Estimated by a model fitted to DFT

ML-estimated r²SCAN+rVV10 gives a bcc Mo(100)/monoclinic TaON(11-1) stack (remark: this method failed a lab check: work of separation) a work of separation of 3.05 J/m².
ML-estimated r²SCAN+rVV10 gives a B27-TiB(001)/tetragonal MgSiAs2(001) stack (remark: this method failed a lab check: work of separation) a work of separation of 2.85 J/m².
ML-estimated r²SCAN+rVV10 gives a cubic Pd3Sn(110)/cubic MgPd(111) stack a work of separation of 3.23 J/m².
ML-estimated r²SCAN+rVV10 gives a fcc Rh(100)/cubic InSb(110) stack (remark: this method failed a lab check: work of separation) a work of separation of 2.81 J/m².
ML-estimated r²SCAN+rVV10 gives a trigonal Sm2O2Se(01-11)/rock-salt LiH(100) stack a work of separation of 0.47 J/m².
ML-estimated r²SCAN+rVV10 predicts that a B2 TbMg(100)/bcc W(111) stack has a work of separation of 3.72 J/m².
ML-estimated r²SCAN+rVV10 predicts that Pd(001) on AlN(11−20) (wurtzite structure) (remark: this method failed its lab check) has a work of separation of 2.46 J/m².
ML-estimated r²SCAN+rVV10 gives a hexagonal ScB2(0001)/cubic CdTe(111)B stack (remark: this method failed a lab check: work of separation) a work of separation of 2.22 J/m².
ML-estimated r²SCAN+rVV10 predicts that Pnma NiSi(001) on P4/mmm K2PtCl4(201) (remark: this method failed a lab check: work of separation) has a work of separation of 0.51 J/m².
ML-estimated r²SCAN+rVV10 predicts that an orthorhombic Ag3Sn(001)/cubic KCl(100) stack (remark: this method failed a lab check: work of separation) has a work of separation of 0.28 J/m².
ML-estimated r²SCAN+rVV10 gives a B2 TiTc(100)/fluorite-type PtIn2(110) stack a work of separation of 2.91 J/m².
ML-estimated r²SCAN+rVV10 predicts that I4/mcm Pt3Ge(211) on P63/mmc Lu(0001) has a work of separation of 4.99 J/m².
ML-estimated r²SCAN+rVV10 gives a CrB-type TaB(010)/cubic ThN(111) stack a work of separation of 3.98 J/m².
ML-estimated r²SCAN+rVV10 gives Pm-3m PrMg(100) on Fd-3m Si(110) (remark: this method failed a lab check: work of separation) a work of separation of 2.76 J/m².
ML-estimated r²SCAN+rVV10 gives a cubic VH2(111)/cubic TiC(100) stack a work of separation of 2.35 J/m².
ML-estimated r²SCAN+rVV10 predicts that P63/mmc Sm(0001) on Pm-3m Ni3Si(111) has a work of separation of 3.38 J/m².
ML-estimated r²SCAN+rVV10 gives Pt(111) deposited on Sr-terminated SrHfO3(010) (orthorhombic perovskite type) (remark: this method failed a lab check: a work of adhesion's change between two substrates) a work of separation of 1.18 J/m².
ML-estimated r²SCAN+rVV10 gives a NiAs-type RhTe(10-10)/orthorhombic PdSe2(001) stack (remark: this method failed a lab check: work of separation) a work of separation of 0.42 J/m².
ML-estimated r²SCAN+rVV10 predicts that an orthorhombic SnS(100)/cubic RbAu(110) stack has a work of separation of 0.57 J/m².
ML-estimated r²SCAN+rVV10 predicts that a L12 ThRh3(100)/cubic NiAl(110) stack has a work of separation of 4.29 J/m².
ML-estimated r²SCAN+rVV10 predicts that P63/mmc Ho(10-11) on I4/mcm CoSn2(100) has a work of separation of 2.81 J/m².
ML-estimated r²SCAN+rVV10 predicts that a tetragonal BiOI(001)/tetragonal GeO2(100) stack has a work of separation of 0.17 J/m².
ML-estimated r²SCAN+rVV10 predicts that an orthorhombic ScAlN2(010) [wurtzite (10-10)]/trigonal HfSe2(0001) stack has a work of separation of 0.78 J/m².
ML-estimated r²SCAN+rVV10 predicts that a chalcopyrite CuInTe2(110)/orthorhombic RbO(011) stack has a work of separation of 0.29 J/m².
ML-estimated r²SCAN+rVV10 predicts that Cmcm ZrSi(010) on Pm-3m HoTl(111) has a work of separation of 2.15 J/m².
ML-estimated r²SCAN+rVV10 gives Mg(0001) deposited on Si-terminated RuSi(111) (caesium chloride type) (remark: this method has passed no lab check, and failed one on pairs that react) a work of separation of 2.09 J/m².
ML-estimated r²SCAN+rVV10 predicts that I41/amd Sn(100) on P4/nmm BaHfN2(001) (remark: this method failed a lab check: work of separation) has a work of separation of 0.79 J/m².
ML-estimated r²SCAN+rVV10 predicts that a tetragonal La2O2Te(103)/rhombohedral RbHoS2(10-14) stack has a work of separation of 1 J/m².
ML-estimated r²SCAN+rVV10 predicts that C2/c Cu6Sn5(100) on I4/m Ti5Se4(100) has a work of separation of 0.89 J/m².
ML-estimated r²SCAN+rVV10 predicts that Pm-3m PrMg(110) on Fd-3m Si(100) (remark: this method failed a lab check: work of separation) has a work of separation of 2.68 J/m².
ML-estimated r²SCAN+rVV10 predicts that a CrB-type TaB(010)/monoclinic Pd5B2(100) stack has a work of separation of 4.49 J/m².
ML-estimated r²SCAN+rVV10 gives a scheelite-type HfGeO4(112)/tetragonal CaO2(001) stack a work of separation of 1.03 J/m².